Estimates, from a fitted model

For each compound: ML-estimated highest Γ-point phonon frequency [cm⁻¹]; ML-estimated Debye temperature [K]; ML-estimated heat conductivity [W/(m K)]; ML-estimated volume per atom [Å³]
MnAl1.8Ga0.2O4 (No. 227): 780 682 7.2 9.98
FeSe1.95S0.05 (No. 58): 330 437 4.86 16.55
PdMgO2: 630 515 25.0 10.78
Dy0.04Ce0.96: 190 136 8.9 33.0
C2PtHf2 (No. 139): 720 386 17.3 13.47
TmSbO4: 780 423 5.5 12.36
LaLiS2O8: 1200 413 2.66 12.33
Sr0.85Ca0.15O: 390 442 4.47 16.46
Cd3Na2Se3O13: 930 311 1.80 13.90
Pd2NdK4Cs3I18: 200 99.2 0.415 43.9
Hf5Ge7Pd9: 240 268 7.3 16.12
La2Li0.8Cu0.2O4: 670 382 2.53 13.81
Mn3Ge2Se6 (No. 163): 310 193 2.67 23.2
ReN3: 1300 383 30.2 11.47
Hg3Tl8I6Br8: 160 96.1 0.242 34.8